Compound; Symmetry; Case; Functional; VBM depth below vacuum [eV]
Ba3 Cl1 F6 Mg3 Sb3 Tc1 (11-1) surface; Cc; from the bulk band edges; ML-HSE; 3.93
Bi1 Gd1 O3 (111) surface; C2/c; from the bulk band edges; ML-HSE; 5.89
CaMgBe2H8; P-3; (0001) surface, from the bulk band edges; ML-HSE; 6.78
Co1 Se1 Te1 Zn1 (11-20) surface; R3m; from the bulk band edges; ML-HSE; 5.63